glassy AlZrLaOx (Al:Zr:La = 49:40:11)
functional: ML-r²SCAN+rVV10
remark: a learned potential made the glass
ΔE_form: -3.48 eV atom⁻¹

glassy SnGaGeOx (Sn:Ga:Ge = 49:35:16)
functional: ML-r²SCAN+rVV10
remark: a learned potential made the glass
ΔE_form: -1.80 eV atom⁻¹

glassy AlZrBOx (Al:Zr:B = 54:31:15)
functional: ML-r²SCAN+rVV10
remark: a learned potential made the glass
ΔE_form: -3.27 eV atom⁻¹

amorphous Si53Al30Zr17 oxynitride with 10% N
functional: ML-r²SCAN+rVV10
remark: a learned potential made the glass
ΔE_form: -2.91 eV atom⁻¹

glassy Si–As–Se (35 at.% Si, 16 at.% As and 49 at.% Se)
functional: ML-r²SCAN+rVV10
remark: a learned potential made the glass
ΔE_form: -0.24 eV atom⁻¹

glassy AlHfPTiOx (Al:Hf:P:Ti = 57:25:11:7)
functional: ML-r²SCAN+rVV10
remark: a learned potential made the glass
ΔE_form: -3.27 eV atom⁻¹

amorphous Si72Ti15Al13 oxide
functional: ML-r²SCAN+rVV10
remark: a learned potential made the glass
ΔE_form: -3.02 eV atom⁻¹

glassy niobium zirconium oxide (Zr/(Nb+Zr) = 0.07)
functional: ML-r²SCAN+rVV10
remark: a learned potential made the glass
ΔE_form: -2.89 eV atom⁻¹

amorphous Sn40Zn31Mg17Ga12 oxide
functional: ML-r²SCAN+rVV10
remark: a learned potential made the glass
ΔE_form: -1.91 eV atom⁻¹

amorphous Ti38Ga31Ta31 oxide
functional: ML-r²SCAN+rVV10
remark: a learned potential made the glass
ΔE_form: -2.85 eV atom⁻¹

glassy TeAlZnOx (Te:Al:Zn = 66:23:11)
functional: ML-r²SCAN+rVV10
remark: a learned potential made the glass
ΔE_form: -1.56 eV atom⁻¹

glassy AlBSiOx (Al:B:Si = 38:32:30)
functional: ML-r²SCAN+rVV10
remark: a learned potential made the glass
ΔE_form: -2.89 eV atom⁻¹

amorphous Sb5Te84Se11
functional: ML-r²SCAN+rVV10
remark: a learned potential made the glass
ΔE_form: 0.10 eV atom⁻¹

glassy InGeZrOx (In:Ge:Zr = 48:27:25)
functional: ML-r²SCAN+rVV10
remark: a learned potential made the glass
ΔE_form: -2.26 eV atom⁻¹

a-Fe–Ta–B (52 at.% Fe, 17 at.% Ta and 31 at.% B)
functional: ML-r2SCAN
remark: a learned potential made the glass
ΔE_form: -0.06 eV atom⁻¹

amorphous Zr84B16 oxynitride with 34% N
functional: ML-r²SCAN+rVV10
remark: a learned potential made the glass
ΔE_form: -2.79 eV atom⁻¹

a-Ni–Ti–Y (60 at.% Ni, 25 at.% Ti and 15 at.% Y)
functional: ML-r2SCAN
remark: a learned potential made the glass
ΔE_form: -0.27 eV atom⁻¹

amorphous Zn41W31Si28 oxide
functional: ML-r²SCAN+rVV10
remark: a learned potential made the glass
ΔE_form: -2.26 eV atom⁻¹

glassy InMgGeZnOx (In:Mg:Ge:Zn = 64:16:15:5)
functional: ML-r²SCAN+rVV10
remark: a learned potential made the glass
ΔE_form: -1.91 eV atom⁻¹

amorphous C30N26Sr44 at 3.053 g/cm³
functional: ML-r²SCAN+rVV10
remark: a learned potential made the glass
ΔE_form: -0.36 eV atom⁻¹

a-W–Zr (66 at.% W and 34 at.% Zr)
functional: ML-r2SCAN
remark: a learned potential made the glass
ΔE_form: 0.31 eV atom⁻¹

a-Fe–Co–Zr–B (54 at.% Fe, 26 at.% Co, 6 at.% Zr and 14 at.% B)
functional: ML-r2SCAN
remark: a learned potential made the glass
ΔE_form: 0.01 eV atom⁻¹

glassy Ge–Sb–Se (21 at.% Ge, 26 at.% Sb and 53 at.% Se)
functional: ML-r²SCAN+rVV10
remark: a learned potential made the glass
ΔE_form: -0.14 eV atom⁻¹

amorphous Si41Al41Ta18 oxide
functional: ML-r²SCAN+rVV10
remark: a learned potential made the glass
ΔE_form: -3.03 eV atom⁻¹

a-Ni–Ta–P (87 at.% Ni, 4 at.% Ta and 9 at.% P)
functional: ML-r2SCAN
remark: a learned potential made the glass
ΔE_form: -0.07 eV atom⁻¹

glassy Ge–Sb–Te–Se (18 at.% Ge, 15 at.% Sb, 42 at.% Te and 25 at.% Se)
functional: ML-r²SCAN+rVV10
remark: a learned potential made the glass
ΔE_form: -0.05 eV atom⁻¹

amorphous Ti61W39 at 2.539 g/cm³
functional: ML-r²SCAN+rVV10
remark: a learned potential made the glass
ΔE_form: 0.31 eV atom⁻¹

glassy AlLaTiOx (Al:La:Ti = 46:29:25)
functional: ML-r²SCAN+rVV10
remark: a learned potential made the glass
ΔE_form: -3.44 eV atom⁻¹

amorphous Nb66Mg34 oxide
functional: ML-r²SCAN+rVV10
remark: a learned potential made the glass
ΔE_form: -2.90 eV atom⁻¹

amorphous Y63Ni37 oxide
functional: ML-r²SCAN+rVV10
remark: a learned potential made the glass
ΔE_form: -3.15 eV atom⁻¹

glassy SiTiAlZnOx (Si:Ti:Al:Zn = 57:26:11:6)
functional: ML-r²SCAN+rVV10
remark: a learned potential made the glass
ΔE_form: -3.00 eV atom⁻¹

glassy In-Sn-O (cation ratio In:Sn = 97:3)
functional: ML-r²SCAN+rVV10
remark: a learned potential made the glass
ΔE_form: -1.77 eV atom⁻¹